Calculated results with some random noise added

With approximate HSE06, we obtain for the Lu_Hf-Lu_Hf pair in monoclinic HfO2 a fixed-charge binding energy (q = -2) of -0.34 eV.
Calculations on substitutional Cl on the O site as a nearest neighbour of one Zr atom in place of a host Al atom in α-Al2O3 with approximate HSE06 yield a defect-pair binding energy for Cl_O(+1) + Zr_Al(-1) → Cl_O–Zr_Al(0) of 0.85 eV.
With approximate r2SCAN, we obtain for interstitial Au diffusion in SiC (F-43m) (3C, charge +1) an activation energy for migration (in all three dimensions) of 1.5 eV.
With approximate HSE06, we obtain for substitutional calcium on the gallium sublattice next to cadmium replacing a gallium atom in wurtzite GaN an energy gain upon Ca_Ga(-1) + Cd_Ga(-1) → Ca_Ga–Cd_Ga(-2) of 0.23 eV.
Calculations on Ga occupying one Si site adjacent to a single Al atom replacing Si in α-quartz SiO2 with approximate HSE06 yield a 0/-1 thermodynamic level (from VBM) of 1.18 eV.